# Learned estimates of DFT results

With ML-r2SCAN, we obtain for a neutral Se vacancy in KCu2Se4 [I-42m] (Se-rich) an E<sub>f</sub> of 0.45 eV. With ML-r2SCAN+rVV10, we obtain for amorphous Zn–Hf–Si–O (24.5 at.% Zn, 9.5 at.% Hf, 7.5 at.% Si and 58.5 at.% O) (remark: a learned potential made the glass) a modulus of elasticity in tension of 99 GPa. Calculations on Zn<sub>3</sub>Li<sub>4</sub>C<sub>5</sub> [Pmm2, orthorhombic] with ML-r2SCAN yield an electron-phonon resistivity at 300 K of 13.4 μΩ-cm. With ML-r2SCAN+rVV10 with HSE06 band edges, we obtain for Fddd TiSi2(111) on Fm-3m SrS(100) (remark: this method failed a lab check) an n-SBH of 1.36 eV.